NdIrMg2 [Cmcm] was studied in ML-r2SCAN+rVV10, where its bulk modulus equals 70 GPa.
Within ML-r2SCAN+rVV10, ZnMnGa4Se8 [P-4] is found to have a bulk modulus of 43.7 GPa.